Surrogate-model predictions

wurtzite GaN (P63mc), Ca on Ga's site next to interstitial N / ML-HSE06 / Fermi-level-dependent binding energy at the conduction band's bottom -0.18 eV
θ-Al2O3, Ta_Al-V_Al complex / ML-estimated HSE06 / binding energy associated with Ta_Al(+2) + v_Al(-3) → Ta_Al–v_Al(-1) 3.24 eV
HfZrO4 (Pc), nearest-neighbor pair of interstitial Be and Hf in place of one O atom, an ordered alloy / estimated HSE06 / binding energy (Fermi level at the conduction band's bottom) 0.99 eV
quartz-type GeO$_{2}$, complex formed by vanadium at an interstitial site and a Br-on-O substitution / estimated HSE06 / binding energy (positive if they attract) (Fermi level at the host's own trapped hole's level) -1.17 eV
monoclinic HfO2 (P21/c), substitutional Al on the Hf site in the first coordination shell of an interstitial Cr atom / ML-estimated HSE06 / complex binding energy, Al_Hf(-1) + Cr_i(-1) → Al_Hf–Cr_i(-2) 0.34 eV
wurtzite AlN (P63mc), Te-on-N substitution adjacent to a single C atom replacing Al / estimated HSE06 / defect-pair binding energy for C_Al(+1) + Te_N(+1) → C_Al–Te_N(+2) 1.35 eV
3C-SiC, Ag in place of one C atom paired with a H_i interstitial / ML-predicted HSE06 / binding energy (positive if they attract) (Ag_C(+1) + H_i(+1) → Ag_C–H_i(+2)) 0.81 eV
Si-I, interstitial C beside substitutional O on the Si sublattice / ML-estimated HSE06 / binding energy (positive if they attract) (O_Si(+1) + C_i(0) → O_Si–C_i(+1)) 2.76 eV